crystal; symmetry; functional; mean acoustic wave velocity [km s⁻¹]
Zr2Ir2Ga; #71; ML-r²SCAN; 2.36
Ba2Pd3Zn5; #72; ML-r²SCAN; 1.70
Al6Ni2CO; #225; ML-r²SCAN; 5.19
Ba2C3Pd7O14; #12; ML-r²SCAN; 2.55
Ti4MgAg5; #123; ML-r²SCAN; 2.76
Pt2ZnAl3; #115; ML-r²SCAN; 2.20
Ba10In9Cu6Au5; Fm-3m; ML-r²SCAN; 1.75
CeHfRu6; #4; ML-r²SCAN; 2.57
CaIr2GaSi; #129; ML-r²SCAN; 2.67
Tb2YNi4Ga2; #71; ML-r²SCAN; 2.38
Ca2NiRu; #225; ML-r²SCAN; 2.66
Ta4SnC2As; #187; ML-r²SCAN; 3.11